# A fitted model's guesses for real and hypothetical materials (not simulated directly)

With ML-r2SCAN+rVV10, we obtain for C6H8MnN10O2 (Aea2) a vibrational free energy (100 K) of 186.9 meV/atom. With ML-r2SCAN+U, we obtain for Cd2BaO4 (R-3c) a vibrational free energy (100 K) of 38.8 meV/atom. With ML-r2SCAN+rVV10, we obtain for CaTe (R3m) a vibrational free energy (100 K) of 15.7 meV/atom. Calculations on Sr2Nd4Bi3O12 (P-1) with ML-DFT (r2SCAN) yield a vibrational free energy (100 K) of 43.4 meV/atom.